ML estimates for possibly hypothetical materials (not calculations)

| crystal | space group | case | functional | remark | E_f(q = 0, EF = E_VBM) [eV] |
|---|---|---|---|---|---|
| KBePO4 | Pna21 | interstitial O, in the growth that favours it most | ML-r2SCAN with HSE06 band edges | further charges may be stable | 3.4 |
| Zn8Se7S | F-43m, no. 216 | F atom occupying a Se lattice site, at the allowed chemical potentials that minimize its formation energy | ML-r2SCAN with HSE06 band edges | further charges may be stable | 2.1 |
| Rb2PtF6 | Fm-3m | Ba on Rb's site, in the growth that favours it most | ML-r2SCAN+rVV10 with HSE06 band edges | further charges may be stable | 1.0 |
| wurtz-stannite AgCd2GaS4 | - | Cr atom occupying a Ga lattice site, at the allowed chemical potentials that minimize its formation energy | ML-r2SCAN with HSE06 band edges | further charges may be stable | 1.2 |